Machine-learning estimates, not calculations

[surrogate HSE06] C [Fd-3m], P on C's site next to interstitial H (remark: shallow levels aren't counted): (+1/0) level relative to the valence band maximum = 2.22 eV
[ML-estimated HSE06] quartz (silicon(IV) oxide) [P3₂21], complex formed by Te substituting for O and an interstitial Na atom (Te_O–Naᵢ): complex binding energy for (Te_O–Naᵢ)′ formed from Te_O× + Naᵢ′ (positive = bound) = 1.72 eV